A fitted model's guesses for real and hypothetical materials (not calculations)

Calculations on LuSi on H-terminated diamond(001) with ML-r2SCAN with HSE06 band edges (remark: this method failed a lab check) yield an electron barrier of 4.20 eV.
Calculations on the (1 0 3) surface of TaV₄Al₃ [Pmmm] with ML-DFT-r2SCAN yield a work function of 4.22 eV.
Calculations on interstitial H in Be2PrPN4 [I-4] with an ML model of the study of a defect (r2SCAN, against HSE06's band edges) (remark: further charges may be stable) yield a defect's formation energy in mid-gap, under the growth that favours it of 1.46 eV.
Calculations on the point defect Zn_In in CuMg₂InS₄ [I-42m] with ML-DFT-HSE06 (remark: further charges may be stable) yield a transition level above valence band (0/-1) of 0.49 eV.
With ML-r2SCAN+rVV10 with HSE06 band edges, we obtain for P-3m1 Sb₂Te(0001)/Cmcm TlCl(001) (remark: this method failed a lab check) an electron barrier of 1.28 eV.
Calculations on Ga₄Al₂S₉ [P-3c1] with ML-r2SCAN+rVV10 yield a mean linear thermal expansion at 300 K of 10.3 ppm/K.
With ML-r2SCAN+rVV10 with HSE06 band edges, we obtain for Nb(110)/zinc blende-type BN(110) an electron barrier of 3.22 eV.
With ML-DFT-r2SCAN, we obtain for Cu₂Ge₃S₃ [P-1] (remark: without LO-TO splitting) a highest zone-center phonon frequency of 370 cm-1.
Calculations on Hg₅H₉N₂O₈Sm [C222₁] with ML-r2SCAN+rVV10 yield a hole mass of 2.60 m_e.
Calculations on Fr₄Re₂O₉ [P4/n] with ML-r2SCAN0 yield an estimated band gap of 5.37 eV.
With ML-r2SCAN+rVV10, we obtain for SrV₆As₆C₇ [P-4m2] an estimated band gap of 0.00 eV.
With ML-r2SCAN with HSE06 band edges, we obtain for CoGa on GaP(001) (remark: this method failed a lab check) an electron barrier of 1.19 eV.